Machine-learning estimates, not calculations

{"compound": "monoclinic HfO2", "system": "In replacing a Hf atom paired with a P atom occupying a Hf site", "method": "estimated HSE06", "neutral complex dissociation energy [eV]": 4.17}